Ca2Mn3Co3Ge4 (C2) by ML-r2SCAN -> absorption cross section per unit volume of a small sphere in water from 400 to 700 nm 15.3 μm²/μm³
CuAuIn (P-6m2, No. 187) by ML-r2SCAN -> Im ε_inter at ħω = 3 eV 9.2
Ba3NbAs3O (P1, No. 1), 300 K by ML-r2SCAN+rVV10 -> frequency ω at which the normalized cumulative κL reaches 50% 31.8 1/cm
Rb2Sb2OF10 (P2/c, No. 13) by ML-r2SCAN shifted to the HSE06 gap -> ideal solar cell efficiency for a 0.5 μm thick absorber with direct absorption only 0.0 %